Surrogate-model predictions for known or invented materials (not first-principles results):

According to ML-DFT-PBEsol, Co1 Hf8(10$\bar{1}$) [No. 12] has a surface formation energy of 1.89 J/m2. At the ML-r2SCAN+rVV10 with HSE06 band edges level, rhombohedral CuAlO$_2$(01$\bar{1}$2) on top of monoclinic As$_2$Se$_3$(010) shows a valence band discontinuity ΔE$_v$ (positive if higher in the film) of -0.03 eV. At the ML-r2SCAN with HSE06's shift level, a-Hf$_{0.68}$Si$_{0.16}$W$_{0.13}$Pb$_{0.03}$O$_{2.1}$ (remark: a learned potential made the glass; this method failed a lab check) shows a predicted Tauc gap of 4.30 eV. At the ML-DFT (r2SCAN) level, Fe2 In1 Y2(101) [No. 71] shows an E$_{vac}$ − E$_F$ of 3.33 eV. According to ML-DFT (r2SCAN), Sm6Ga3Tc9Ni6Pt2 [Immm] has a formation energy per atom of -0.44 eV/atom. According to ML-DD-RSH-CAM, O-site N (N$_{O}$) in Ca6 Hf4 K2 O15 [No. 13] (remark: further charges may be stable) has a (−1/0) charge transition level above the VBM of 3.37 eV. At the ML-r2SCAN with HSE06 band edges level, Ga-site Ti (Ti$_{Ga}$) in gallium(III) sulfide [No. 141] (remark: further charges may be stable) shows a (−1/0) charge transition level above the VBM of 2.20 eV. At the ML-DFT (r2SCAN) level, Ir4 O18 Sr5 Zn1 [No. 7] shows a bulk elastic modulus of 79 GPa. At the ML-r2SCAN+rVV10 level, amorphous Al69P20Sc11 oxide (remark: a learned potential made the glass) shows a formation energy of -3.12 eV/atom. At the ML-DFT-PBEsol level, Si1 Ta3(111) [No. 223] shows an E$_{vac}$ − E$_F$ of 3.95 eV. At the ML-r2SCAN+rVV10 level, H2 Ni1 O2 S2 Sn1(10$\bar{1}$4) [No. 164] shows a surface formation energy of 0.48 J/m2. According to ML-r2SCAN+rVV10, Ca1 O5 Si2(010) [No. 2] has an IP of 6.83 eV. According to ML-r2SCAN+rVV10, Mg7 Se8 Sn1 Te8 Zn7(100) [No. 6] (from the bulk band edges) has an IP of 5.49 eV. According to ML-hybrid DFT (HSE06), Cu-site Cr (Cr$_{Cu}$) in Cu1 F1 Se1 Sr1 [No. 129] (remark: further charges may be stable) has a (0/+1) charge transition level above the VBM of 0.77 eV. According to ML-hybrid DFT (HSE06), a Mg self-interstitial (Mg$_{i}$) in Ca1 Mg1 Si1 [No. 62] (remark: further charges may be stable) has a (0/+1) charge transition level above the VBM of 0.31 eV. At the ML-r2SCAN+U and HSE06 level, Cu6 Dy1 K1 O8 [No. 200] shows a static dielectric constant ε$_0$ of 11.6. At the ML-DFT (r2SCAN) level, B16 Ta3 Zr4 [No. 25] shows a predicted bandgap of 0.00 eV. At the ML-r2SCAN+U level, Cd7 Cu16 Fe1 O32 [No. 82] (remark: without LO-TO splitting) shows a highest-frequency Γ mode without LO–TO splitting of 662 cm^-1. According to ML-DFT (r2SCAN), C$_8$H$_{12}$MnN$_{10}$O$_2$(111) [No. 20] (from the bulk band edges) has an IP of 5.34 eV. At the ML-DFT (r2SCAN) level, K3 Si4 Y1(103) [No. 62] (from the bulk band edges) shows an IP of 2.44 eV. According to ML-r2SCAN with HSE06 band edges, the TaPt$_2$/β-Ga$_2$O$_3$(001) contact (remark: this method failed a lab check) has a barrier height Φ$_{Bn}$ of 0.31 eV. At the ML-r2SCAN+rVV10 level, rhombohedral InSe(0001)/monoclinic Cu$_2$GeSe$_3$(010) (remark: this method failed a lab check) shows a work of separation (WoS) of 0.20 J/m2. At the ML-r2SCAN+rVV10 level, Cu$_3$Au(111)/baddeleyite-type ZrO$_2$(001) (remark: this method failed a lab check) shows an interfacial cleavage energy of 0.99 J/m2. According to ML-r2SCAN+rVV10 with HSE06 band edges, Fm-3m Ag(100) on Fm-3m Na2Te(111) (remark: this method failed a lab check) has a barrier height Φ$_{Bn}$ of 0.70 eV.